Estimated by a model fitted to DFT

film of PaAs2(001) (P4/nmm) on CaMnO3(010) (Pnma) / estimated r²SCAN+rVV10 (remark: this method failed a lab check: work of separation) / ideal work of separation 1.9 J m-2
film of TiO(001) (C2/m) on CaNb2O6(100) (Pbcn) / estimated r²SCAN+rVV10 (remark: this method failed a lab check: work of separation) / ideal work of separation 1.28 J m-2
P63/mmc Re(10-10) on P4/mmm Ba2Nb5O9(001) / estimated r²SCAN+rVV10 / ideal work of separation 1.98 J m-2
R3m RbIO3(11-20) on P-3m1 CaCd2P2(0001) / estimated r²SCAN+rVV10 / ideal work of separation 0.52 J m-2
film of Li(110) (Im-3m) on TaAs(103) (I41md) / estimated r²SCAN+rVV10 / ideal work of separation 1.96 J m-2
film of TiTe2(0001) (P-3m1) on Pb3O4(100) (Pbam) / estimated r²SCAN+rVV10 (remark: this method failed a lab check: work of separation) / ideal work of separation 0.27 J m-2
film of Cu2SiS3(010) (Cc) on SrS(100) (Fm-3m) / estimated r²SCAN+rVV10 / ideal work of separation 0.48 J m-2
film of Fe(110) (Im-3m) on BaS(100) (Fm-3m) / estimated r²SCAN+rVV10 (remark: this method failed a lab check: work of separation) / ideal work of separation 0.95 J m-2
film of Co(10-11) (P63/mmc) on TiTc(110) (Pm-3m) / estimated r²SCAN+rVV10 / ideal work of separation 4.88 J m-2
film of ThTe(110) (Pm-3m) on BaMoO3(100) (Pm-3m) / estimated r²SCAN+rVV10 / ideal work of separation 2.28 J m-2
Fm-3m Cu(100) on Fm-3m K2Te(111) / estimated r²SCAN+rVV10 (remark: this method failed a lab check: work of separation) / ideal work of separation 0.59 J m-2
film of LaRh(010) (Cmcm) on PdCoO2(0001) (R-3m) / estimated r²SCAN+rVV10 / ideal work of separation 4.23 J m-2